Surrogate-model predictions

MoSi$_2$(101)/Ti(0001) stack by ML-estimated r2SCAN+rVV10 → work of separation 4.54 J m-2